ML-DFT (r2SCAN) gives hexagonal Al₂Rb₃H₉ in P6₃/mmc a hole mass of 1.96 m_e.
ML-r²SCAN+rVV10 gives triclinic C₂₂H₈Cl₁₄N₂O₄ in P1̄ a hole mass of 7.4 m_e.
ML-r²SCAN+rVV10 gives tetragonal La₂TeS₂ in I4̄2d a hole mass of 0.73 m_e.
ML-r²SCAN+U gives Sr6V4Cr4Si2O23 in Pm a hole mass of 6.3 m_e.
ML-DFT (r2SCAN) gives orthorhombic ZrTl₂O₃ in Pnma a hole mass of 1.56 m_e.
ML-r²SCAN+rVV10 predicts that monoclinic InSr₂SiP in P2₁/m has a hole mass of 0.290 m_e.
ML-r²SCAN+U gives La2Nd2MnCr3O12 in I-42m a hole mass of 3.4 m_e.
ML-r²SCAN+rVV10 gives trigonal ThLiNaBr₆ in P3̄1c a hole mass of 4.4 m_e.
ML-r²SCAN+U predicts that hexagonal IrFe₂Ba₃O₉ in P6₃mc has a hole mass of 5.8 m_e.
ML-r²SCAN, without spin-orbit coupling, averaged at 300 K, over all directions predicts that hexagonal NbLi₅O₅ in P6̄2c has a mean hole mass of 3.21 mₑ.
ML-r²SCAN+rVV10 predicts that triclinic GaLiSeO₂ in P1̄ has a hole mass of 1.04 m_e.
ML-DFT (r2SCAN) predicts that Na3PaIn2O7 in P-421m has a hole mass of 2.08 m_e.
ML-r²SCAN+rVV10 gives monoclinic TlKGeOSe₂ in C2/m a hole mass of 0.93 m_e.
ML-DFT (r2SCAN) gives tetragonal Rh₂MgO₄ in I4̄2d a hole mass of 4.5 m_e.
ML-r²SCAN+rVV10 gives monoclinic Ge₆H₁₀S₂ in P2₁/c a hole mass of 1.25 m_e.
ML-r²SCAN+rVV10 predicts that orthorhombic Cd₂Al₃BeP₃Se₃ in Pmn2₁ has a hole mass of 0.72 m_e.